Predictions of a model fitted to DFT for known or invented materials (not calculations).

| Crystal | Space group | System | Theory | Median lifetime of heat-carrying phonons [ps] |
|---|---|---|---|---|
| vacancy-ordered double perovskite rubidium hexabromotitanate(IV) | - | at a temperature of 300 K | ML-r2SCAN+rVV10 | 2.60 |
| BiGa3Al4O12 | R32 | at a temperature of 300 K | ML-r²SCAN | 13.5 |
| Cu2K4Cs10Ge4Te4O25 | P42/mnm | at a temperature of 300 K | ML-r²SCAN | 5.8 |
| Ti2TlCu7Te7Se | P-1 | at 300 K | ML-r2SCAN+rVV10 | 6.7 |
| lithium cadmium tin sulfide (Li2CdSnS4) | Cm | at a temperature of 300 K | ML-r2SCAN+rVV10 | 29.3 |
| lead metaborate (PbB2O4) | Cccm | at a temperature of 300 K | ML-r²SCAN | 1.76 |
| bismuth tin vanadium oxide (BiSnVO6) | P42nm | at a temperature of 300 K | ML-r2SCAN+U | 4.5 |
| C8H5F3O2 | P21/c | at 300 K | ML-r2SCAN+rVV10 | 4.9 |
| gold magnesium iron oxide (AuMg2FeO6) | P-1 | at a temperature of 300 K | ML-r2SCAN+U | 14.1 |
| BiTeO3F | Pca21 | at a temperature of 300 K | ML-r²SCAN | 4.8 |
| praseodymium zirconium oxide (Pr2ZrO5) | Pnma | at a temperature of 300 K | ML-r²SCAN | 13.8 |
| AlBaSiH | P3m1 | at a temperature of 300 K | ML-r²SCAN | 24.5 |
| NiRuTeO6 | P42nm | at 300 K | ML-r2SCAN+U | 20.3 |
| silver cadmium aluminum selenide (AgCd2AlSe4) | I-42m | at a temperature of 300 K | ML-r²SCAN | 32.4 |
| Ti2Pr3K5Si3O17 | P21 | at a temperature of 300 K | ML-r²SCAN | 6.3 |
| TbTm3O4F4 | R-3m | at 300 K | ML-r²SCAN | 7.8 |